Predictions of a model fitted to DFT for known or invented materials (not first-principles results):

When amorphous Ti0.8Ba0.2O1.8 on Si is calculated with ML-r²SCAN with hybrid band edges (remark: a learned potential made the glass; this method failed a lab check), the electron barrier is 0.48 eV.

We ran ML-r2SCAN on melt-quenched amorphous Zn32Al14.4O53.6 (remark: a learned potential made the glass) and found that its static dielectric constant is 10.7.

When CoIrTi4 (P4/nbm) is calculated with ML-r²SCAN+rVV10, the shear modulus is 62 GPa.

We ran ML-r2SCAN on the (001) surface of MgCu4Zn8 (I4/mmm) and found that its surface energy is 1.22 J/m².

When Ag5Cu7Ge7Ni7PtTi7 (I4mm) is calculated with ML-r2SCAN, the bulk modulus is 151 GPa.

We ran ML-BEEF-vdW, on RPBE's structures on La8Y3(101) (C2/m) and found that its adsorption energy of CO by BEEF-vdW is -2.59 eV.

We ran an ML model of the study of a defect (r²SCAN, against HSE06's band edges, with one trapped carrier's self-interaction removed) on Zn at the Bi position in Bi2Ge3O9 (P63/m) (remark: further charges may be stable) and found that its defect's formation energy in mid-gap, under the growth that favours it is 1.48 eV.

When the Ge–In0.9375Ga0.0625As0.75P0.25 heterointerface, pseudomorphic on Si0.125Ge0.875(110) is calculated with ML-HSE06+SOC (remark: this method failed a lab check), the hole barrier from the first layer into the second is 0.28 eV.